Machine-learning estimates, not calculations

Calculations on O at the N position neighboring a Li interstitial defect in wurtzite GaN in P6<sub>3</sub>mc with ML-estimated HSE06 yield a complex binding energy (positive means attraction) for Fermi energy at mid-gap of -0.55 eV.